These calculated values have been blurred a little, so none is exact

[approximate HSE06] α-Al2O3 (R-3c), C on Al's site next to C on O's site (remark: the host may rearrange around C_Al–C_O(+7); C_Al–C_O(+7) may not be converged; C_O(+6) may not be converged; a level of C_Al–C_O may be missing): binding energy of the +7 complex = 1.27 eV
[approximate HSE06] monoclinic ZrO2, one Mg atom in place of a host Zr atom immediately neighbouring a vacancy left by a missing O atom: complex binding energy for total charge -2 = -0.13 eV
[approximate HSE06] Hf0.5Zr0.5O2 in hafnia's polar orthorhombic form, with Hf and Zr in alternate (001) planes, lanthanum replacing a zirconium atom next to titanium replacing a hafnium atom (remark: the host may rearrange around La_Zr–Ti_Hf(+1)): energy gain upon La_Zr(0) + Ti_Hf(+1) → La_Zr–Ti_Hf(+1) = 0.64 eV
[approximate HSE06] rutile GeO2, H atom at an interstitial site beside a H atom at an interstitial site: neutral binding energy = -0.14 eV
[approximate HSE06] 2H-AlN, Ge on Al's site next to Zr on Al's site: neutral complex dissociation energy = 1.16 eV
[approximate HSE06] monoclinic HfO2, first-neighbour pair formed by Sn occupying one Hf site and one S atom in place of a host O atom (remark: a level of S_O–Sn_Hf may be missing): binding energy of the complex formed via S_O(+4) + Sn_Hf(0) → S_O–Sn_Hf(+4) = 0.98 eV
[approximate HSE06] beta-Ga2O3, C at a site normally held by O in the first coordination shell of one Ti atom in place of a host Ga atom (remark: the host may rearrange around C_O(+2)): binding energy associated with C_O(+2) + Ti_Ga(+1) → C_O–Ti_Ga(+3) = -0.69 eV
[approximate HSE06] bixbyite In2O3, F on O's site next to a vacancy of In (remark: the host may rearrange around F_O–v_In(+2); the host may rearrange around v_In(+1)): fixed-charge binding energy (q = +2) = 0.64 eV